At the ML-r2SCAN level, Zn₇SnRu₁₆Rh₈ [#139] shows a real permittivity ε′ at 633 nm of -16.9.

At the ML-r2SCAN level, Ni₄InGe₃ [#25] shows a real permittivity ε′ at 633 nm of -4.4.

At the ML-r2SCAN level, BaCu₂GeSi [#129] shows a real permittivity ε′ at 633 nm of -5.0.

According to ML-r2SCAN, NbAl2Zn [Fm-3m] has a real permittivity ε′ at 633 nm of 5.2.

At the ML-r2SCAN+rVV10 level, BaRhAgZr₂ [#14] shows a real permittivity ε′ at 633 nm of 1.1.

At the ML-r2SCAN level, Co₄Cr [#87] shows a real permittivity ε′ at 633 nm of -5.4.

At the ML-r2SCAN level, HfIn₇Ag₁₂PdAu₁₀ [#59] shows a real permittivity ε′ at 633 nm of -16.5.

At the ML-r2SCAN level, Mg₄Sc₂ZnGa₄ [#123] shows a real permittivity ε′ at 633 nm of -7.3.

According to ML-r2SCAN, HfAu3Al4 [Fm-3m] has a real permittivity ε′ at 633 nm of 1.5.

According to ML-r2SCAN, ScInGa [#194] has a real permittivity ε′ at 633 nm of 0.1.

According to ML-r2SCAN, Ce₃Si₂O [#15] has a real permittivity ε′ at 633 nm of 4.6.

At the ML-r2SCAN level, IrNi [#63] shows a real permittivity ε′ at 633 nm of -21.2.

At the ML-r2SCAN+rVV10 level, Bi₄Cu₈O₄S₇ [#10] shows a real permittivity ε′ at 633 nm of 11.5.

According to ML-r2SCAN, LaY₄CoCu₄P₇ [#12] has a real permittivity ε′ at 633 nm of 7.9.

At the ML-r2SCAN level, NMg₂Ga₂ [#139] shows a real permittivity ε′ at 633 nm of 1.2.

According to ML-r2SCAN, LaMg₄Ga₂ [#136] has a real permittivity ε′ at 633 nm of -9.0.

At the ML-r2SCAN level, Y₂V₂Ga [#63] shows a real permittivity ε′ at 633 nm of 3.4.

At the ML-r2SCAN level, TiGa₂B₂C [#139] shows a real permittivity ε′ at 633 nm of 2.4.

According to ML-r2SCAN, MgCu₂Tl₆ [#71] has a real permittivity ε′ at 633 nm of -21.7.

At the ML-r2SCAN level, NbRh₂Pt [#123] shows a real permittivity ε′ at 633 nm of 13.3.

According to ML-r2SCAN, FeNi₂Pt₃ [#65] has a real permittivity ε′ at 633 nm of -9.2.

At the ML-r2SCAN level, LaMgAg [#62] shows a real permittivity ε′ at 633 nm of -9.5.

At the ML-r2SCAN level, Ba₂Li₂Mg [#139] shows a real permittivity ε′ at 633 nm of -6.0.

At the ML-r2SCAN level, SrMg₁₀CoRh₆ [#12] shows a real permittivity ε′ at 633 nm of -6.9.